Formula  Space group  System  Functional  Remark  Result
pyrite-type PtN2  -  S replacing N  ML-DFT-HSE06  further charges may be stable  charge-state transition level (+/0) referenced to the VBM 2.18 eV
Ca2GeSiN4  No. 82  C replacing N  ML-r2SCAN with HSE06 band edges  further charges may be stable  acceptor ionization energy (0/−) 1.82 eV
La8CoMn7O24  Pm-3m  -  ML-r2SCAN+U  -  estimated electronic band gap 0.00 eV
glassy La0.37Hf0.32Sc0.31O1.66  -  -  ML-r2SCAN with HSE06's shift  a learned potential made the glass; this method failed a lab check  estimated Tauc band gap 5.39 eV
Pa6ON5  C2/m  (131) surface  ML-DFT-r2SCAN  -  adsorption energy E_ads of H at the r2SCAN level -0.59 eV
Al2LiSbO6  No. 146  (11-23) surface plane  ML-DFT-r2SCAN  -  ionization potential (IP) 6.56 eV
La0.5Bi0.5ScO3/SrHfO3 heterostructure, coherently strained to (001)-oriented PbSnO3  -  -  an ML model of a dielectric-dependent hybrid + spin-orbit coupling  this method failed a lab check  barrier height for electrons going from La0.5Bi0.5ScO3 to SrHfO3 1.45 eV
Bi2MgO6(100) (P4_2/mnm) with a Hg2GeSe4(001) (I-4) overlayer  -  -  ML-r2SCAN+rVV10  this method failed a lab check  work of separation per unit area 0.77 J m-2
Ag20Ni4SrBa  No. 164  -  ML-DFT-r2SCAN  -  ω_p 4.11 eV
ZnSnAs2(110) (I-42d) with a BaMoO4(001) (I4_1/a) overlayer  -  -  ML-r2SCAN+rVV10  this method failed a lab check  work of separation per unit area 0.54 J m-2
Ag8Ga3Y15Ba3  No. 8  -  ML-DFT-r2SCAN  -  ω_p 1.37 eV
Zr4GeAl  No. 97  (111) surface plane  ML-DFT-r2SCAN  -  workfunction 3.76 eV
film of Ta2Ni on ZnTe(001)  -  -  ML-r2SCAN with HSE06 band edges  this method failed a lab check  electron barrier height 1.48 eV
LiSi2O3N  No. 7  -  ML-DFT-r2SCAN  without LO-TO splitting  ω_max(Γ) 1146 cm^-1
U2CaSrO8  No. 10  -  ML-DFT-HSE06  -  estimated electronic band gap 3.48 eV
Ag2CuNb2CsF16  No. 150  -  ML-r2SCAN+rVV10  -  estimated electronic band gap 0.62 eV